Within ML-r²SCAN, quasi-harmonic to first order, HfTi2GeO8 (I-42m) is found to have an average linear CTE at room temperature (r2SCAN) of 5.7 10⁻⁶/K.
Within ML-r2SCAN, La2AlWN5 (P-1) is found to have an average linear thermal expansion coefficient at room temperature of 6.9 10⁻⁶/K.
bismuth tungsten carbide (Bi4WC) (Pm-3m) was studied in ML-r²SCAN+rVV10, where its average linear thermal expansion coefficient at room temperature equals 11.7 10⁻⁶/K.
Zn4BeS5 (I-4) was studied in ML-r²SCAN, quasi-harmonic to first order, where its average linear CTE at room temperature (r2SCAN) equals 7.3 10⁻⁶/K.
Sc15Bi4Te3Se13 (Pm) was studied in ML-r²SCAN+rVV10, quasi-harmonic to first order, where its average linear CTE at room temperature (r2SCAN) equals 11.8 10⁻⁶/K.
Within ML-r2SCAN, Y2Mg3Fe2 intermetallic (Cmmm) is found to have an average linear thermal expansion coefficient at room temperature of 15.2 10⁻⁶/K.
Within ML-r²SCAN, quasi-harmonic to first order, magnesium indium aluminum oxide (MgInAlO4) (P4_122) is found to have an average linear CTE at room temperature (r2SCAN) of 5.8 10⁻⁶/K.
yttrium magnesium cobalt oxide (Y2MgCoO6) (R-3) was studied in ML-r²SCAN, quasi-harmonic to first order, where its average linear CTE at room temperature (r2SCAN) equals 9.4 10⁻⁶/K.
Within ML-r²SCAN, quasi-harmonic to first order, Al9Cd2B3Pb (Cmme) is found to have an average linear CTE at room temperature (r2SCAN) of 13.7 10⁻⁶/K.
Within ML-r²SCAN, quasi-harmonic to first order, Ti4SiN3 (P6_3/mmc) is found to have an average linear CTE at room temperature (r2SCAN) of 7.9 10⁻⁶/K.
Within ML-r²SCAN, quasi-harmonic to first order, TaNiCo intermetallic (Cm) is found to have an average linear CTE at room temperature (r2SCAN) of 8.4 10⁻⁶/K.
Hf4Zr3Sc9Ga8Re24 (P4/mmm) was studied in ML-r²SCAN, quasi-harmonic to first order, where its average linear CTE at room temperature (r2SCAN) equals 6.5 10⁻⁶/K.
Within ML-r2SCAN, LiBe2BO4 (Pc) is found to have an average linear thermal expansion coefficient at room temperature of 6.3 10⁻⁶/K.
Cs2GeP2 (Ibam) was studied in ML-r²SCAN+rVV10, where its average linear thermal expansion coefficient at room temperature equals 22.2 10⁻⁶/K.
OsTe15O48 (R-3) was studied in ML-r2SCAN, where its average linear thermal expansion coefficient at room temperature equals 6.4 10⁻⁶/K.
Al3IrPd5 intermetallic (I4/m) was studied in ML-r2SCAN, where its average linear thermal expansion coefficient at room temperature equals 10.9 10⁻⁶/K.